At the ML-r2SCAN+rVV10 with HSE06 band edges level, a film of Pm$\bar{3}$n V$_3$Sn (111) on R$\bar{3}$m B$_6$O (10$\bar{1}$1), fit 2 (remark: this method failed a lab check) shows an n-type SBH of 0.91 eV. At the ML-r2SCAN+rVV10 with HSE06 band edges level, Fm-3m NiSi2(111) on I-42d CuGaSe2(103) (remark: this method failed a lab check) shows an n-type SBH of 0.59 eV. At the ML-r2SCAN+rVV10 with HSE06 band edges level, a film of Pm$\bar{3}$m YMg (111) on R3m RbIO$_3$ (11$\bar{2}$0) (remark: this method failed a lab check) shows an n-type SBH of 1.16 eV. According to ML-r2SCAN+rVV10 with HSE06 band edges, a film of P6$_3$/mmc NiAs (10$\bar{1}$1) on P$\bar{4}$3m Cu$_3$TaS$_4$ (100) (remark: this method failed a lab check) has an n-type SBH of 1.13 eV. At the ML-r2SCAN+rVV10 with HSE06 band edges level, a film of I4/mmm Pt$_2$Si (100) on Ibam SiS$_2$ (100) (remark: this method failed a lab check) shows an n-type SBH of 1.46 eV. According to ML-r2SCAN+rVV10 with HSE06 band edges, a film of P6$_3$mc MoN (10$\bar{1}$0) on R3m InSe (0001) (remark: this method failed a lab check) has an n-type SBH of -0.09 eV. According to ML-r2SCAN+rVV10 with HSE06 band edges, P42/n Nb3Si(100) on Pbca HfO2(010) (remark: this method failed a lab check) has an n-type SBH of 1.37 eV. At the ML-r2SCAN+rVV10 with HSE06 band edges level, a film of Fm$\bar{3}$m NiSi$_2$ (111) on F$\bar{4}$3m InP (100) (remark: this method failed a lab check) shows an n-type SBH of 0.50 eV. According to ML-r2SCAN+rVV10 with HSE06 band edges, a film of P6/mmm ThIr$_5$ (0001) on Fm$\bar{3}$m LaN (100) (remark: this method failed a lab check) has an n-type SBH of -0.22 eV. According to ML-r2SCAN+rVV10 with HSE06 band edges, a film of Pnma HfSi (001) on P6$_3$mc GaN (11$\bar{2}$0) (remark: this method failed a lab check) has an n-type SBH of 0.91 eV. According to ML-r2SCAN+rVV10 with HSE06 band edges, a film of Pm$\bar{3}$m FeRh (100) on Pbca HfO$_2$ (010) (remark: this method failed a lab check) has an n-type SBH of 1.77 eV. At the ML-r2SCAN+rVV10 with HSE06 band edges level, P63/mmc Ti2GaC(10-10) on P3121 AlAsO4(10-12), fit 2 (remark: this method failed a lab check) shows an n-type SBH of 1.05 eV. At the ML-r2SCAN+rVV10 with HSE06 band edges level, a film of R32 Ni$_3$S$_2$ (10$\bar{1}$1) on Fm$\bar{3}$m ZrO$_2$ (111) (remark: this method failed a lab check) shows an n-type SBH of 1.43 eV. According to ML-r2SCAN+rVV10 with HSE06 band edges, C2/m TaAs2(20-1) on Cmcm BaPdS2(110) (remark: this method failed a lab check) has an n-type SBH of 0.37 eV. According to ML-r2SCAN+rVV10 with HSE06 band edges, Fm-3m Al(100) on Cc Ga2Se3(010) (remark: this method failed a lab check) has an n-type SBH of 0.77 eV. At the ML-r2SCAN+rVV10 with HSE06 band edges level, Pnma Pt2Ge3(100) on Pnma LaScO3(111) (remark: this method failed a lab check) shows an n-type SBH of 2.68 eV. At the ML-r2SCAN+rVV10 with HSE06 band edges level, a film of Fm$\bar{3}$m Ag (111) on P6$_3$mc GaN (11$\bar{2}$0) (remark: this method failed a lab check) shows an n-type SBH of 1.14 eV. At the ML-r2SCAN+rVV10 with HSE06 band edges level, a film of P4/mmm MnIr (112) on P6$_3$/mmc Na$_3$As (0001) (remark: this method failed a lab check) shows an n-type SBH of -0.42 eV. According to ML-r2SCAN+rVV10 with HSE06 band edges, Cmcm ZrSi2(010) on C2/m Lu2Si2O7(110) (remark: this method failed a lab check) has an n-type SBH of 1.53 eV. According to ML-r2SCAN+rVV10 with HSE06 band edges, a film of Fm$\bar{3}$m HoTe (100) on Ia$\bar{3}$ Sc$_2$O$_3$ (110) (remark: this method failed a lab check; 4f levels left out) has an n-type SBH of 1.00 eV. At the ML-r2SCAN+rVV10 with HSE06 band edges level, I4/mmm Mn3Ga(001) on R-3c Al6Ge5(11-20) (remark: this method failed a lab check) shows an n-type SBH of 0.59 eV. According to ML-r2SCAN+rVV10 with HSE06 band edges, a film of Pm$\bar{3}$m Sr$_3$SnO (100) on F$\bar{4}$3m CuBr (110) (remark: this method failed a lab check) has an n-type SBH of 0.55 eV. At the ML-r2SCAN+rVV10 with HSE06 band edges level, a film of Pm$\bar{3}$m YMg (100) on I4/mmm Sr$_3$Ti$_2$O$_7$ (001), fit 2 (remark: this method failed a lab check) shows an n-type SBH of 0.00 eV. At the ML-r2SCAN+rVV10 with HSE06 band edges level, Fm-3m LaSe(100) on P4/nmm BaHI(001) (remark: this method failed a lab check) shows an n-type SBH of 0.15 eV. At the ML-r2SCAN+rVV10 with HSE06 band edges level, a film of I$\bar{4}$3d Y$_2$C$_3$ (100) on P$\bar{3}$m1 La$_2$O$_3$ (0001) (remark: this method failed a lab check) shows an n-type SBH of 1.38 eV. At the ML-r2SCAN+rVV10 with HSE06 band edges level, a film of Fd$\bar{3}$m LaRh$_2$ (110) on F$\bar{4}$3m YNiBi (110) (remark: this method failed a lab check) shows an n-type SBH of 0.29 eV. At the ML-r2SCAN+rVV10 with HSE06 band edges level, a film of I4/mmm NbPd$_3$ (112) on R$\bar{3}$m B$_6$O (01$\bar{1}$2) (remark: this method failed a lab check) shows an n-type SBH of 1.32 eV. According to ML-r2SCAN+rVV10 with HSE06 band edges, a film of P$\bar{6}$m2 MoP (0001) on I$\bar{4}$2d AgInS$_2$ (103) (remark: this method failed a lab check) has an n-type SBH of 0.28 eV. According to ML-r2SCAN+rVV10 with HSE06 band edges, a film of P4$_2$/mnm RuO$_2$ (100) on F$\bar{4}$3m BAs (110) (remark: this method failed a lab check) has an n-type SBH of 1.52 eV. According to ML-r2SCAN+rVV10 with HSE06 band edges, Pm-3m TiRu(110) on P-43m Cu3TaS4(110) (remark: this method failed a lab check) has an n-type SBH of 1.04 eV. According to ML-r2SCAN+rVV10 with HSE06 band edges, a film of Pm$\bar{3}$m AuZn (100) on F$\bar{4}$3m BAs (100), fit 2 (remark: this method failed a lab check) has an n-type SBH of 1.60 eV. At the ML-r2SCAN+rVV10 with HSE06 band edges level, a film of Pnma NiGe (001) on I4/mmm Bi$_2$O$_2$Se (103) (remark: this method failed a lab check) shows an n-type SBH of -0.48 eV.